{"formula": "GaRhTeO6", "sg": "P-31c", "xc": "ML-r²SCAN", "κ_L (avg., isotopically pure, 300 K, r2SCAN-BTE) [W/m·K]": 19}
{"formula": "Zr(0001) contact to 1L-MoSSe (S side down)", "xc": "ML-r²SCAN+rVV10", "unrelaxed work of separation W_sep [J m⁻²]": 3.2}
{"formula": "Mg4ZnS5", "sg": "P21", "case": "at 300 K", "xc": "ML-r²SCAN", "isotopically pure lattice thermal conductivity [W/m·K]": 14}
{"formula": "Rb2W3O10", "sg": "C2/c", "xc": "ML-r²SCAN", "hole effective mass [m_e]": 7}
{"formula": "Nb4VW5", "sg": "Pbam", "xc": "ML-GGA-PBEsol", "bulk resistivity at room temperature [uOhm cm]": 7}
{"formula": "AgBiO3", "sg": "C2/m", "xc": "ML-HSE", "predicted band gap [eV]": 0.1}
{"formula": "Al2Ga", "sg": "Pnma", "case": "(112) surface", "xc": "ML-r²SCAN+rVV10", "work function Φ [eV]": 4.2}
{"formula": "Ti9In2Co8Ge3O40", "sg": "Cmmm", "xc": "ML-r²SCAN+U", "bulk modulus B_0 [GPa]": 244}